These calculated values have been blurred a little, so none is exact.

For a system consisting of Al-site Zr neighboring Al-site Ti in alpha-Al2O3 (R-3c, rhombohedral), the approximate DFT (r2SCAN) (0/-1) defect level above the top of the valence band is 5.58 eV.
For Ca on Y's site in cubic Y2O3 (Ia-3) (remark: the host may rearrange around Ca_Y(+1)), we find the approximate PBE0 (+1/0) defect level above the top of the valence band to be about 1.08 eV.
We consider P-site O neighboring P-site O in Ga1 P1 (remark: the host may rearrange around O_P–O_P(0)), for which the approximate DFT (r2SCAN) (0/-2) defect level above the top of the valence band is 1.88 eV.
For an O-site vacancy neighboring Zr-site Nb in monoclinic ZrO2 (P2_1/c, monoclinic), we find the approximate DFT (r2SCAN) (+1/0) defect level above the top of the valence band to be about 3.3 eV.
Approximate DFT (r2SCAN) puts the (-1/-3) defect level above the top of the valence band for Li on Ga's site next to Li on Ga's site in beta-Ga2O3 (C2/m) at 1.5 eV.
What does approximate hybrid DFT (HSE06) give for the (+1/0) defect level above the top of the valence band of Al on Zr's site next to interstitial H in HfZrO4 (Pc, an ordered alloy)? about 0.48 eV.
Note on a Si antisite on the N site neighboring N-site O in beta-Si3N4 (P6_3/m, hexagonal): (-1/-2) defect level above the top of the valence band with approximate DFT (r2SCAN) is about 3.43 eV.
The value we adopt for the approximate PBE0 (0/-1) defect level above the top of the valence band of Al-site Si neighboring Al-site B in Al1 N1 is about 5.4 eV.
With exchange and correlation described by approximate hybrid DFT (HSE06), the (0/-1) defect level above the top of the valence band for N on O's site in InGaZnO4 (P2/m, an ordered alloy) is about 2.1 eV.
When a native Ga interstitial neighboring Ga-site Al in β-Ga2O3 is treated with approximate hybrid DFT (HSE06), the (+3/+1) defect level above the top of the valence band is about 3.9 eV.
System: Ga-site Be neighboring Ga-site Be in monoclinic Ga2O3; functional: approximate hybrid DFT (HSE06); (-1/-2) defect level above the top of the valence band: about 1.6 eV.
For N-site C neighboring B-site Be in hexagonal BN, the (+1/0) defect level above the top of the valence band expected from approximate DFT (r2SCAN) is -0.08 eV.
The approximate PBE0 functional places the (+3/+2) defect level above the top of the valence band for Y-site Si neighboring O-site N in cubic Y2O3 at about 1.81 eV.
In the case of Zn-site Sn neighboring Zn-site In in O1 Zn1, the (+2/+1) defect level above the top of the valence band from approximate PBE0 is about 2.12 eV.
What does approximate DFT (r2SCAN) give for the (+5/+3) defect level above the top of the valence band of an interstitial H atom neighboring O-site C in monoclinic ZrO2 (remark: C_O–H_i(+5) may not be converged)? about 1.3 eV.
